Within ML-HSE, a (001)-oriented surface of NiFeO(PO4) (Pnma, orthorhombic) (from the bulk band edges) is found to have an E_vac − E_CBM of 4.1 eV.
the (001) CrGaO4F surface (P4/nmm, tetragonal) (from the bulk band edges) was studied in ML-HSE, where its E_vac − E_CBM equals 6.5 eV.
The (10-1) surface of Ba3TiO6 (P21/c) (from the bulk band edges) was studied in ML-HSE, where its E_vac − E_CBM equals 1.1 eV.
the (10-10) Li2TaSbO6 surface (R3, rhombohedral) (from the bulk band edges) was studied in ML-HSE, where its E_vac − E_CBM equals 3.9 eV.